# Predictions of a model fitted to DFT for materials that may not exist (not first-principles results)

compound & theory & shortest distance across [Å] \\
\hline
tetragonal SrNb$_4$O$_6$(001)/sillenite Bi$_{12}$SiO$_{20}$(100) junction & ML-r2SCAN+rVV10 & 2.05 \\
Fm-3m NaF(100) on P-4m2 InGaP2(100) [zincblende (110)] & ML-r2SCAN+rVV10 & 2.21 \\